Predictions of a model fitted to DFT for materials that may not exist (not first-principles results)

We ran ML-r2SCAN+rVV10 on a (112) slab of tetragonal Ni13Co3V6Li4 [I4/mmm] and found that its specific surface energy is 2.41 J/m². We ran ML-DFT-r2SCAN on triclinic AlGaTe2 [P-1] and found that its mh* is 0.65 m0. When a (213) slab of tetragonal Cd2CaSrF8 [I-4m2] is calculated with ML-DFT-r2SCAN, the E_vac − E_VBM is 8.02 eV. When a (001) slab of tetragonal Ni3Sb [I4/mmm] is calculated with ML-r2SCAN+rVV10, the specific surface energy is 1.82 J/m². We ran ML-r2SCAN+rVV10 with HSE06 band edges on Mg on Ca's site in Ca6Sb2AsP [P21/c] (remark: further charges may be stable) and found that its (0/-1) level relative to the valence band maximum is 1.89 eV. We ran ML-r2SCAN+rVV10 on non-crystalline (TiO2)0.61(MgO)0.16(ZrO2)0.13(ZnO)0.1 (remark: a learned potential made the glass) and found that its energy of formation ΔEf is -3.21 eV per atom. We ran ML-DFT-r2SCAN on a (100) slab of monoclinic NiHf2P [P2_1/m] and found that its work function Φ is 4.25 eV. We ran ML-r2SCAN+rVV10 on non-crystalline (WO3)0.476(P2O5)0.19(SnO2)0.333 (remark: a learned potential made the glass) and found that its volumetric mass density is 4.83 g/cm3. We ran ML-DFT-r2SCAN on amorphous Mo53Ge29Zn18 (remark: a learned potential made the glass; the modulus is about 15% above a fully relaxed glass's) and found that its modulus of elasticity is 139 GPa. We ran ML-r2SCAN+U and PBEsol+U on monoclinic CoEuSr3O6 [C2/c] and found that its static relative permittivity is 15.9. When monoclinic C14H10N2Se [C2/c] is calculated with ML-DFT-r2SCAN, the ion-clamped dielectric constant (r²SCAN) is 3.35. When La8Mg2Ag2Sn2Ru5 [I-4] is calculated with ML-DFT-r2SCAN, the plasma energy ħω_p is 1.69 eV. When a (012) slab of monoclinic SnTlTe2 [P2_1/c] is calculated with ML-r2SCAN+rVV10, the specific surface energy is 0.29 J/m². When a (110) slab of tetragonal ZnCdSe2 [I-42d] is calculated with ML-DFT-r2SCAN, the specific surface energy is 0.39 J/m². We ran an ML model of a dielectric-dependent hybrid + SOC on the KTaxNb1−xO3 (x = 0.75)–SrHfO3 heterointerface, coherently strained to (001)-oriented AgTa0.75Nb0.25O3 (remark: this method failed a lab check) and found that its conduction band step from KTa0.75Nb0.25O3 to SrHfO3 is 2.70 eV. We ran ML-DFT-r2SCAN on tetragonal Zn2K4Cs2O5 [P4_2/mnm] and found that its static relative permittivity is 9.6. We ran an ML model of the study of a defect (r2SCAN+rVV10, against HSE06's band edges) on a P_O center in trigonal NiO2 [P-3m1] (remark: further charges may be stable) and found that its defect formation energy at mid-gap under the most favorable growth conditions is 7.58 eV. When the In (001)/single-layer PtSe2 contact is calculated with ML-r2SCAN+rVV10, the rigid work of separation is 0.51 J/m². When the (100) surface of CaMgGe [Pnma] is calculated with ML-DFT-r2SCAN, the E_vac − E_VBM is 2.07 eV. We ran ML-DFT-HSE06 on rhombohedral Si4H19C23N3O3 [R32] and found that its estimated energy band gap is 3.82 eV. We ran ML-HSE06 + SOC on the In0.125Al0.875As0.375P0.625–GaP heterointerface, coherently strained to (001)-oriented AlP0.6875Sb0.3125 (remark: this method failed a lab check) and found that its valence band step from GaP to In0.125Al0.875As0.375P0.625 is -0.43 eV. When tetragonal CoMnNdSi2 [P4/nmm] is calculated with ML-DFT-PBEsol, the bulk modulus K is 139 GPa. We ran ML-r2SCAN with HSE06 band edges on a Nd_Ga center in trigonal HfGaCu2O4 [P-3m1] (at the allowed chemical potentials that minimize its formation energy) (remark: further charges may be stable) and found that its formation energy for EF in the middle of the band gap is 1.55 eV. When non-crystalline (GeO2)0.974(Ga2O3)0.026 is calculated with ML-r2SCAN+rVV10 (remark: a learned potential made the glass), the energy of formation ΔEf is -1.71 eV per atom. When amorphous Hf46Si44Sr10 oxynitride with 38% N is calculated with ML-r2SCAN with HSE06's shift (remark: a learned potential made the glass; this method failed a lab check), the estimated Tauc gap is 4.03 eV. When Ag in dilute solid solution in hexagonal C [P6_3/mmc] is calculated with ML-r2SCAN+rVV10, the ΔH_sol (elemental solute reference) is 7.61 eV. We ran ML-DFT-r2SCAN on rhombohedral Ca2Sr2Si2Ge [R3] and found that its mh* is 1.77 m0. We ran ML-DFT-r2SCAN on a neutral V_K center in hexagonal Al5K3O12 [P-62m] (K-rich conditions) and found that its energy of formation is 4.18 eV. When CaRuCuSi2 [I-4m2] is calculated with ML-DFT-r2SCAN, the enthalpy of formation is -0.56 eV per atom. We ran ML-r2SCAN+rVV10 with HSE06 band edges on the graphite/single-layer GeSe contact (remark: this method failed a lab check) and found that its electron injection barrier is 1.40 eV. We ran ML-r2SCAN+rVV10 on orthorhombic Pd3Ag16Se4S5 [Immm] and found that its bulk modulus K is 67 GPa. We ran ML-r2SCAN with HSE06 band edges on Ta2C on Si (001), with F segregation (remark: this method failed a lab check) and found that its electron injection barrier is 0.36 eV.